Surrogate-model predictions

Interstitial Co diffusion in YF3 in Pnma (orthorhombic, charge +2) was studied in estimated r2SCAN, where its hopping barrier for long-range diffusion equals 1.71 eV.
Within ML-predicted r2SCAN, interstitial Ti diffusion in ZnO in P63mc (wurtzite, charge +2) is found to have a migration enthalpy of 1.1 eV.
Mobile interstitial Ni with charge +2 in 3C-SiC was studied in estimated r2SCAN, where its activation energy for migration equals 2.75 eV.
The P_Co-V_Co pair in hcp Co was studied in estimated r2SCAN, where its long-range migration barrier equals 0.86 eV.
Within surrogate r2SCAN, S substituting W and migrating via a W vacancy in W (bcc) is found to have a long-range migration barrier of 1.93 eV.
Mobile interstitial Ti in charge state +2 in BeO in P63mc (wurtzite) was studied in surrogate HSE06, where its rate-limiting migration barrier equals 1.67 eV.
Interstitial He carrying total charge 0 in ZrO2 (tetragonal) was studied in ML-predicted r2SCAN, where its long-range migration barrier equals 1.3 eV.
The +5 state of interstitial Ta atoms in zinc-blende ZnSe was studied in surrogate r2SCAN, where its kinetic barrier to long-range diffusion equals 1.93 eV.
Vacancy-mediated S_Te (V_Te partner) with charge +2 in CdTe (zinc-blende) was studied in ML-predicted r2SCAN, where its diffusion barrier equals 1.14 eV.
Within ML-predicted r2SCAN meta-GGA, interstitial vanadium diffusion in bulk 2H-WS<sub>2</sub> (triply positive) is found to have a migration barrier of 1.31 eV.
Fe migration by the interstitial mechanism in GeO2 in P3121 (α-quartz, charge +1) was studied in ML-estimated HSE06, where its long-range migration barrier equals 0.19 eV.
The P interstitial in the +1 charge state in θ-Al2O3 was studied in ML-estimated HSE06, where its rate-limiting migration barrier equals 0.55 eV.